Crystal, Theory, Remark, Effective work function [eV]
"crystalline Nb3Ir gate electrode on ZrO2, interfacial oxygen 7 nm⁻²", ML-r2SCAN, a learned potential made the glass; this method failed a lab check, 4.07
Pt3Tc gate electrode on Al2O3, ML-r2SCAN, a learned potential made the glass; this method failed a lab check, 5.12
MoSr gate electrode on HfO2, ML-r2SCAN, a learned potential made the glass; this method failed a lab check, 3.27
largely disordered AlTl gate electrode on Al2O3, ML-r2SCAN, a learned potential made the glass; this method failed a lab check, 3.60
crystalline CuNi on amorphous ZrO2 with 2 O/nm² between them, ML-r2SCAN, a learned potential made the glass; this method failed a lab check, 4.91
Mg3Ca gate electrode on SiO2, ML-r2SCAN, a learned potential made the glass; this method failed a lab check, 3.08
MoAu gate electrode on Al2O3, ML-r2SCAN, a learned potential made the glass; this method failed a lab check, 4.55
W3Cr gate electrode on Al2O3, ML-r2SCAN, a learned potential made the glass; this method failed a lab check, 4.05
crystalline SrZr gate electrode on HfO2, ML-r2SCAN, a learned potential made the glass; this method failed a lab check, 3.28
CrRu gate electrode on Al2O3, ML-r2SCAN, a learned potential made the glass; this method failed a lab check, 4.24
crystalline Ta3Pt on amorphous Al2O3, ML-r2SCAN, a learned potential made the glass; this method failed a lab check, 4.16
Pb3Ta gate electrode on HfO2, ML-r2SCAN, a learned potential made the glass; this method failed a lab check, 4.14